Estimated by a model fitted to DFT

| Crystal | Theory | Remark | Result |
|---|---|---|---|
| Au(111) [Fm-3m]/RbTbSe2(0001) [R-3m] stack | surrogate r2SCAN+rVV10 | this method failed a lab check: work of separation | work of separation (WoS) 0.46 J/m^2 |
| CrSBr(001) [Pmmn]/TeO2(101) [P4_12_12] stack | surrogate r2SCAN+rVV10 | - | work of separation (WoS) 0.2 J/m^2 |
| Pnma NdGaO3(001) on F-43m BP(110) | surrogate r2SCAN+rVV10 | - | work of separation (WoS) 2.24 J/m^2 |
| TiC(100) [Fm-3m]/K3Sb(0001) [P6_3/mmc] stack | surrogate r2SCAN+rVV10 | this method failed a lab check: work of separation | work of separation (WoS) 0.46 J/m^2 |
| P6/mmm LaCu2(0001) on P-3m1 HfS2(0001) | surrogate r2SCAN+rVV10 | this method failed a lab check: work of separation | work of separation (WoS) 1.61 J/m^2 |
| WTe2(001) [Pmn2_1]/TiPtGe(110) [F-43m] stack | surrogate r2SCAN+rVV10 | this method failed a lab check: work of separation | work of separation (WoS) 0.92 J/m^2 |
| Sc(0001) on top of ilmenite-type ZnTiO3(10−14) | surrogate r2SCAN+rVV10 | this method failed a lab check: a work of adhesion's change between two substrates | interfacial cleavage energy 3.19 J/m^2 |
| Sn(100) [I4_1/amd]/Ni2B(211) [I4/mcm] stack | surrogate r2SCAN+rVV10 | - | work of separation (WoS) 2.48 J/m^2 |